formula & symmetry & case & theory & remark & energy of defect formation with the Fermi level at the gap centre [eV] \\
\hline
MgMoO4 & C2/m & interstitial Mg, in the growth that favours it most & ML-r²SCAN with HSE06 band edges & further charges may be stable & 1.0 \\
Tl$_{6}$Ag$_{4}$IrF$_{18}$ & Pm & Fe$_\text{Ir}$, in the growth regime where the defect forms most readily & ML-r²SCAN with HSE06 band edges & further charges may be stable & 0.5 \\
Lu$_{3}$ScO$_{6}$ & R$\bar{3}$ & Se$_\text{O}$, in the growth regime where the defect forms most readily & ML-r²SCAN with HSE06 band edges & further charges may be stable & 2.1 \\
SrWO$_{4}$ & P2$_{1}$/c & v$_\text{O}$, in the growth regime where the defect forms most readily & ML-r²SCAN with HSE06 band edges & further charges may be stable & -0.3 \\